amorphous S$_{50}$Sb$_{26}$Te$_{17}$Si$_7$ by ML-r2SCAN+D3 (remark: a learned potential made the glass) → ΔE$_{form}$ -0.24 eV atom⁻¹
TeC (space group F-43m), temperature: 300 by ML-r2SCAN+rVV10 → κ$_L$ (avg., isotopically pure, 300 K, r2SCAN-BTE) 26.5 W m-1 K-1
Fe$_7$Zn$_7$Al$_{37}$Ba$_{21}$ (space group Pmmm, No. 47) by ML-r2SCAN → bulk modulus 40.7 GPa
TiNiTe$_2$ (space group Pmna, No. 53) by ML-r2SCAN+rVV10 → bulk modulus 34.3 GPa